Predictions of a model fitted to DFT for known or invented materials (not first-principles results).

According to ML-DFT (r2SCAN), Au solute in Cu at 800 K has a grain boundary segregation free energy of -0.32 eV. According to ML-r2SCAN+rVV10, the monolayer Bi₂Te₃/NbC(100) interface has an unrelaxed work of separation W_sep of 0.61 J/m^2. According to ML-r2SCAN+rVV10, bilayer CoTe₂ (remark: this method failed a lab check) has a work of separation W_sep of 0.786 J/m^2. At the ML-hybrid DFT (HSE06) level, the (11-1) surface of Ag6Cl5F (C2/m) (from the bulk band edges) shows an E_vac − E_VBM of 6.85 eV. At the ML-DFT (r2SCAN) level, the ZrTaC₂ (110) surface (Pnma) shows an E_surf of 2.44 J/m^2. According to ML-hybrid DFT (HSE06), MnBe₂FeW₄O₁₆ (P4₂/m) has a predicted band gap of 2.21 eV. At the ML-DFT (r2SCAN) level, Ge/Sc site exchange in YScGe₅ (Pnma) (charge: 0) shows a swap energy ΔE_swap for two nearby atoms of 2.09 eV. At the ML-hybrid DFT (HSE06) level, the (31-2) surface of NaC4N2H4Cl2 (C2/m) (from the bulk band edges) shows an E_vac − E_VBM of 7.10 eV. According to ML-DFT (r2SCAN), the CuAuSb (331) surface (F4̄3m) has an E_vac − EF of 4.72 eV. At the ML-r2SCAN+rVV10 level, SiSnP (P-31c) shows a bulk elastic modulus of 43.3 GPa. At the ML-DFT (r2SCAN) level, SrCaZnTeO₆ (I4/mcm) shows a static dielectric constant of 18.6. At the ML-DFT (r2SCAN) level, barium dissolved at low concentration in Ir (Fm3̄m) shows an enthalpy of dissolution of the solute from its elemental form of 5.51 eV. According to ML-r2SCAN+rVV10, tetragonal FePt(001)/cubic BaSnO₃(100), fit 2 (remark: this method failed a lab check) has a W_sep of 2.71 J/m^2. At the ML-r2SCAN+rVV10 on a learned potential's paths level, Se migration by the vacancy mechanism in ZnMgSe2 (P-4m2) (charge: -2, path: the easiest) shows an activation barrier for hopping of 1.29 eV. According to ML-r2SCAN+rVV10 with HSE06 band edges, a cubic VN(100) contact to orthorhombic Ba₂ZnBi₂(010) (remark: this method failed a lab check) has an electron barrier height of 0.24 eV. According to ML-hybrid DFT (HSE06), Li2B3O2N2F (Cmc21) has a predicted band gap of 7.37 eV.